Formula & Method & Remark & Formation energy [eV/atom] \\
\hline
melt-quenched amorphous Ge$_{0.74}$B$_{0.26}$O$_{1.733}$N$_{0.091}$ & ML-r2SCAN+rVV10 & a learned potential made the glass & -1.82 \\
amorphous Ge53Si12Te35 & ML-r2SCAN+rVV10 & a learned potential made the glass & 0.11 \\
melt-quenched amorphous Si$_{0.4}$Ca$_{0.34}$Ti$_{0.19}$B$_{0.07}$O$_{1.026}$N$_{0.399}$ & ML-r2SCAN+rVV10 & a learned potential made the glass & -2.64 \\
melt-quenched amorphous Ge$_{15}$Sb$_{56}$Se$_{29}$ & ML-r2SCAN+rVV10 & a learned potential made the glass & 0.00 \\
melt-quenched amorphous Zr$_{14}$Si$_{24}$Te$_{42}$Se$_{20}$ & ML-r2SCAN+rVV10 & a learned potential made the glass & -0.31 \\
melt-quenched amorphous (HfO$_{2}$)$_{0.709}$(ZrO$_{2}$)$_{0.138}$(Al$_{2}$O$_{3}$)$_{0.058}$(SiO$_{2}$)$_{0.095}$ & ML-r2SCAN+rVV10 & a learned potential made the glass & -3.60 \\
melt-quenched amorphous (Nb$_{2}$O$_{5}$)$_{0.398}$(Ga$_{2}$O$_{3}$)$_{0.361}$(Y$_{2}$O$_{3}$)$_{0.093}$(CaO)$_{0.148}$ & ML-r2SCAN+rVV10 & a learned potential made the glass & -2.69 \\
melt-quenched amorphous La$_{0.62}$Hf$_{0.38}$O$_{1.029}$N$_{0.441}$ & ML-r2SCAN+rVV10 & a learned potential made the glass & -3.06 \\
amorphous Si55Ta31Lu14 oxide & ML-r2SCAN+rVV10 & a learned potential made the glass & -3.06 \\
melt-quenched amorphous (HfO$_{2}$)$_{0.459}$(Al$_{2}$O$_{3}$)$_{0.197}$(SrO)$_{0.268}$(Sc$_{2}$O$_{3}$)$_{0.076}$ & ML-r2SCAN+rVV10 & a learned potential made the glass & -3.53 \\
amorphous Zr78H22 at 2.775 g/cm³ & ML-r2SCAN+rVV10 & a learned potential made the glass & 0.01 \\
amorphous Zr oxynitride with 46% N & ML-r2SCAN+rVV10 & a learned potential made the glass & -2.69 \\
amorphous Cu51B26Al23 oxynitride with 50% N & ML-r2SCAN+rVV10 & a learned potential made the glass & -1.30 \\
melt-quenched amorphous Fe$_{51}$Si$_{6}$N$_{35}$H$_{8}$ (density 2.951 g/cm³) & ML-r2SCAN+rVV10 & a learned potential made the glass & 0.10 \\
amorphous In16Sb14Te62S8 & ML-r2SCAN+rVV10 & a learned potential made the glass & -0.14 \\
melt-quenched amorphous Si$_{0.67}$Zn$_{0.16}$Zr$_{0.09}$Sr$_{0.08}$O$_{0.844}$N$_{0.611}$ & ML-r2SCAN+rVV10 & a learned potential made the glass & -2.09 \\